compound & space group & functional & result \\
\hline
monoclinic Sc3Ti3Te15As3O & #8 & ML-DFT (r2SCAN) & Im ε_inter at ħω = 0.5 eV 14.0 \\
triclinic CaMn2(P2O7)2 & #2 & ML-r²SCAN+U and HSE06 & reflectivity below the band gap 0.073 \\